Machine-learning estimates, not calculations

Q: What does estimated r2SCAN give for W on interstitial sites carrying total charge +4 in α-Al2O3?
A: The migration barrier is 4.01 eV.

Task: estimate the ML-predicted HSE06 result for La at a site normally held by Hf in the first coordination shell of interstitial N in monoclinic HfO2 (P21/c).
Answer: charge-conserving binding energy for La_Hf(-1) + N_i(0) → La_Hf–N_i(-1) 0.46 eV

Q: What does estimated HSE06 give for the first-neighbour pair formed by a single Fe interstitial and Sn occupying one C site in cubic diamond (C)?
A: The energy gain upon Sn_C(0) + Fe_i(-1) → Sn_C–Fe_i(-1) is 1.16 eV.

Q: What does ML-predicted HSE06 give for N migration by the vacancy mechanism in AlAs (F-43m) (zinc-blende, on As's site, paired with a vacancy of As, charge +1)?
A: The rate-limiting migration barrier is 2.72 eV.

Q: What does ML-HSE06 give for Sn on Ti's site next to Ta on Ti's site in rutile TiO2?
A: The energy released by the reaction Sn_Ti(0) + Ta_Ti(0) → Sn_Ti–Ta_Ti(0) is -0.07 eV.

Task: estimate the ML-HSE06 result for the nearest-neighbour pair of the Be_i defect and Al occupying one Si site in silicon (remark: shallow levels aren't counted).
Answer: distance of the +1/-1 level below the conduction band 0.05 eV

Q: What does ML-predicted HSE06 give for a complex of C in place of one S atom and La on the Mo site in 2H-MoS2 (remark: shallow levels aren't counted)?
A: The ε(0/-1) − E_V is 0.61 eV.

Task: estimate the estimated HSE06 result for Y on Si's site next to a vacancy of Si in α-quartz SiO2.
Answer: fixed-charge binding energy for Y_Si(-1) + v_Si(-1) → Y_Si–v_Si(-2) 2.99 eV

Q: What does ML-predicted HSE06 give for Te substituting for Ge beside Mo on the Ge site in germanium?
A: The fixed-charge binding energy for Mo_Ge(0) + Te_Ge(+2) + e⁻ → Mo_Ge–Te_Ge(+1) is 0.79 eV.

Q: What does estimated HSE06 give for a nearest-neighbor pair of a zinc atom occupying a gallium site and zinc at a gallium site in zinc-blende GaP (remark: shallow levels aren't counted)?
A: The energy of the -1/-2 transition above the valence band top is 0.33 eV.

Q: What does ML-estimated r²SCAN give for vanadium hopping between interstitial positions in ZnO (5+ charge state)?
A: The migration barrier is 1.54 eV.

Task: estimate the surrogate HSE06 result for Li substituting for Zr in the first coordination shell of the Be-on-Hf substitution in HfZrO4 (Pc) (an ordered alloy).
Answer: binding energy (positive if they attract) (Be_Hf(-1) + Li_Zr(-1) → Be_Hf–Li_Zr(-2)) 1.16 eV